Every entry in this file is a machine-learned estimate of what the listed functional would return, not a calculated or measured result. Some random noise has been added.

For the Ti(0001)-on-ScN(001) interface carrying B at a coverage of 0.40 ML (remark: this method failed its lab check), the separation energy per unit area (after relaxation, impurity kept on the side that minimizes the energy) at the ML-r²SCAN+rVV10 level of theory is 2.4 J/m^2.
At the ML-r²SCAN+rVV10 level, the impurity-modified work of separation for an overlayer of Al(111) on N-terminated Ti₃AlN(001) with 12.5 atoms/nm² of F at the buried interface (remark: this method has passed no lab check, and failed one on pairs that react) is about 0.8 J/m^2.
For reference, the ML-HSE06 attachment energy (one extra neutral interstitial joining a neutral cluster, positive if bound) for a single B interstitial trapped by a vacancy decorated with two Bi on adjacent substitutional sites in diamond-cubic Ge (Fd-3m) is 3.9 eV.
The pairing energy (neutral defects, positive means attraction) for the H–P complex (H(As)–P(As)) in cubic BAs (F4̄3m, #216), according to ML-HSE06, is 0.69 eV.
System: an overlayer of Pb(001) on TaSi₂(112̄1) with 12.2 atoms of Cl per square nanometre at the buried interface (remark: this method has passed no lab check, and failed one on pairs that react); functional: ML-r²SCAN+rVV10; interfacial work of separation (both surfaces relaxed, impurity retained by the one that binds it more strongly): about 1.23 J/m^2.
The ML-HSE06 binding energy (positive if they attract) (between neutral defects) for Al in an interstitial position adjacent to Cr in an interstitial position in silicon-I is about 0.9 eV.
Our ML-HSE06 estimate of the binding energy (positive if they attract) (between neutral defects) for the Bi(Se)–H(Se) pair in 2H-tungsten diselenide is about 0.22 eV.
Going by ML-r²SCAN+rVV10, the relaxed work of separation (impurity left on the energetically preferred surface) for W(110) deposited over 9.8 atoms of S per square nanometre on Al₂SiO₅(001) (remark: this method failed a lab check: a work of adhesion's change between two substrates) should be about 0.6 J/m^2.
The ML-HSE06 pair binding energy (neutral defects, energy cost of separating the pair) for a pair made of an Y dopant on a Si site and Ta in an interstitial position in zinc blende Si0.5Ge0.5 (long-range-ordered alloy) is 2.2 eV.
With exchange and correlation described by ML-r²SCAN, the interfacial segregation energy (energy at the preferred interface site, taking the semiconductor interior as zero) for the Sn-on-Ge substitution at the Ge(111) face beneath a layer of TiCu₂Al (relaxed from COD 1541231) (remark: an idealized interface) is -0.5 eV.
System: Bi at a site normally held by Si at the interface of SiGe(110) with an overlayer of Ca (remark: an idealized interface); functional: ML-r²SCAN; dopant segregation energy (positive if the dopant prefers the semiconductor interior to every interface site): -1.6 eV.
Within the ML-HSE06 approximation, the pairing energy (positive = bound) for neutral pair from neutral constituents for Bi on Ge's site next to Cl on Ge's site in diamond-cubic Ge (Fd-3m) takes the value about 1.71 eV.
With the ML-r²SCAN functional, the energy of segregation (dopant at the optimal interface site minus dopant in the semiconductor) for the Nb interstitial at the plane of contact between BaSi₆ (relaxed from COD 8103027) and Si(001) (remark: an idealized interface) works out to -1.22 eV.
The table lists the ML-HSE06 binding energy (positive if they attract) (between neutral defects) for Bi<sub>F</sub>–V<sub>F</sub> in cubic calcium fluoride as about 3.4 eV.
Next is the S_i–Na_i pair in diamond cubic silicon (Fd-3m), where ML-HSE06 puts the pair binding energy for neutral defects (positive = bound) at about 1.09 eV.
If you need the interface segregation energy (lowest-energy interface site minus semiconductor bulk site) for one Mn atom in an interstitial position at the interface of Si(001) with an overlayer of YCu₅ (relaxed from COD 2106139) (remark: an idealized interface), ML-r²SCAN gives -1.98 eV.
